Estimated by a model fitted to DFT

Calculations on a Co–Se defect pair (Coᵢ–Se_Si) in 4H-SiC (P6₃mc, no. 186) with surrogate HSE06 yield an association energy (Se_Si× + Coᵢ′ -> (Se_Si–Coᵢ)′, positive = bound) of 0.97 eV.
With surrogate HSE06, we obtain for Mg on Hf's site next to interstitial Cr in monoclinic HfO2 (P21/c) an association energy (EF at the CBM, positive = bound) of -0.16 eV.